In place of calculations or measurements, all entries below give a machine-learned model's estimate of what the named method would yield. Some random noise has been added.

Result for the Hf interstitial at the interface that Ge(110) forms with PtSi (remark: an idealized interface), estimated r2SCAN level, interfacial segregation energy: about -2.95 eV.
Applied to Ga on a host lattice site at the junction of a-Hf2La2O7 and Si(100) (remark: an idealized interface; a learned potential made the glass), estimated r2SCAN gives the interfacial segregation energy (energy at the preferred interface site, taking the semiconductor interior as zero) as -0.04 eV.
Question: For an interstitial Cl atom at the buried interface of LaOs2-covered Si(111) (remark: an idealized interface), what is the minimum segregation energy (interface minus semiconductor interior, at the most favourable site) in estimated r2SCAN? Answer: -3.1 eV.
Applied to In on Si(110) with a substitutional P atom at the interface (remark: an idealized interface), estimated r2SCAN gives the minimum segregation energy (interface minus semiconductor interior, at the most favourable site) as about -0.9 eV.
The entry for the Mn_i defect at the buried interface of NbGe2-covered Si(110) (remark: an idealized interface) records the estimated r2SCAN interfacial segregation energy (energy at the preferred interface site, taking the semiconductor interior as zero) as -1.7 eV.
As for an interstitial C atom at the boundary between Si(100) and a film of RhBi (remark: an idealized interface), the segregation energy per atom (most stable interface position minus a position inside the semiconductor) with estimated r2SCAN comes out at -2.6 eV.
Density functional theory with estimated r2SCAN puts the dopant segregation energy for a single Sc interstitial where Nb3Ga meets Ge(110) (remark: an idealized interface) at -2.3 eV.
Method: estimated r2SCAN; property: segregation energy (final minus initial energy as the dopant leaves the semiconductor interior for the best interface site); structure: a single Mo interstitial sitting between the NbB film and the Si(100) surface (remark: an idealized interface); value: -3.20 eV.
We report the estimated r2SCAN dopant segregation energy (positive if the dopant prefers the semiconductor interior to every interface site) for the Na_i defect at the junction of RhSi and Ge(110) (remark: an idealized interface) as -0.92 eV.
This section concerns NiGa on Si(100) with one Mg atom in place of a host Si atom at the interface (remark: an idealized interface), whose segregation energy in estimated r2SCAN is about -3.8 eV.
The table lists the estimated r2SCAN bulk-to-interface segregation energy for N occupying one Si site where CoSi2 meets Si(111) (remark: an idealized interface) as about -0.8 eV.
Here the interfacial dopant segregation energy for interstitial Na at the Si(100) face beneath a layer of Ti5Sn3 (relaxed from COD 1541129) (remark: an idealized interface) is given by estimated r2SCAN as -1.31 eV.
For the segregation energy (energy change on moving the dopant from inside the semiconductor to its most stable interface site) for the a-Al2Ti2O7/Si(100) interface with an extra Ni atom between lattice sites (remark: an idealized interface; a learned potential made the glass), the estimated r2SCAN value is about -0.3 eV.
[estimated r2SCAN] The dopant segregation energy (positive if the dopant prefers the semiconductor interior to every interface site) for an interface between Bi and Si(111) containing Mg occupying one Si site (remark: an idealized interface) is about -1.7 eV.
